Surrogate-model predictions for known or invented materials (not first-principles results)

Crystal & Space group & Method & Remark & Result \\
\hline
crystalline W$_3$IrC$_4$/a-HfO$_2$ gate stack, with 7 O/nm² at the interface & - & ML-r²SCAN & a learned potential made the glass & work of adhesion W$_{ad}$ for rigid separation 2.50 J/m² \\
Ca$_2$MnPd$_3$Ge$_4$ & P$\bar{4}$m2 & ML-r²SCAN & - & bulk modulus K 92 GPa \\
Ba$_3$SnO(110) (Pm$\bar{3}$m) on top of ZnRh$_2$O$_4$(110) (Fd$\bar{3}$m) & - & ML-r²SCAN+rVV10 with HSE06 band edges & this method failed a lab check & Schottky barrier to the conduction band 1.39 eV \\
KNiPO$_4$ & Cmcm & ML-r²SCAN+U and HSE06 & - & optical dielectric constant 2.81 \\